Estimates for ideal, clean interfaces

formula & functional & remark & result \\
\hline
TaSi$_{2}$(10-10) (P6$_{4}$22)/PbTe(100) (Fm-3m) & ML-r2SCAN+rVV10 & this method failed a lab check: work of separation & work of separation (WoS) 1.4 J m-2 \\
P4/mmm PdHg(110) on Pm-3m K3OI(110) & ML-r2SCAN+rVV10 & this method failed a lab check: work of separation & work of separation (WoS) 0.4 J m-2 \\
I-4 Zr3Te(100) on I-42m Cu2HgGeS4(001) & ML-r2SCAN+rVV10 & this method failed a lab check: work of separation & work of separation (WoS) 2.7 J m-2 \\
Fm-3m Ag(100) on R-3m CuRhO2(10-14) & ML-r2SCAN+rVV10 & this method failed a lab check: work of separation & work of separation (WoS) 1.7 J m-2 \\
Pmmn Cu3Sn(100) on F-43m BP(111)B & ML-r2SCAN+rVV10 & this method failed a lab check: work of separation & work of separation (WoS) 1.8 J m-2 \\
CuTe(001) (Pmmn)/Ir$_{2}$P(110) (Fm-3m) & ML-r2SCAN+rVV10 & - & work of separation (WoS) 1.3 J m-2 \\
P63/mmc La(0001) on Pm-3m ScAl3(111) & ML-r2SCAN+rVV10 & - & work of separation (WoS) 2.1 J m-2 \\
HfIr$_{3}$(100) (Pm-3m)/TiO$_{2}$(101) (I4$_{1}$/amd) & ML-r2SCAN+rVV10 & this method failed a lab check: work of separation & work of separation (WoS) 2.1 J m-2 \\
Pnma ZrPtGe(001) on I41md TaP(103) & ML-r2SCAN+rVV10 & - & work of separation (WoS) 2.6 J m-2 \\
Pt3Sn(111) on TiB(101) (FeB structure) & ML-r2SCAN+rVV10 & this method has passed no lab check, and failed one on pairs that react & interfacial cleavage energy 3.6 J m-2 \\
LuIr$_{2}$(100) (Fd-3m)/LaSF(001) (P4/nmm) & ML-r2SCAN+rVV10 & this method failed a lab check: work of separation & work of separation (WoS) 1.6 J m-2 \\
ZrSi$_{2}$(001) (Cmcm)/Co$_{2}$Si(001) (Pnma) & ML-r2SCAN+rVV10 & - & work of separation (WoS) 3.7 J m-2 \\
R-3m RbSmO2(10-14) on P42/mnm MnO2(110) & ML-r2SCAN+rVV10 & - & work of separation (WoS) 1.4 J m-2 \\
CsH(110) (Fm-3m)/SrCl$_{2}$(110) (Fm-3m) & ML-r2SCAN+rVV10 & - & work of separation (WoS) 0.5 J m-2 \\
Cr$_{3}$C$_{2}$(001) (Pnma)/YB$_{2}$(11-20) (P6/mmm) & ML-r2SCAN+rVV10 & - & work of separation (WoS) 3.6 J m-2 \\
SrPd$_{5}$(10-10) (P6/mmm)/SrSn$_{2}$As$_{2}$(0001) (R-3m) & ML-r2SCAN+rVV10 & - & work of separation (WoS) 2.2 J m-2 \\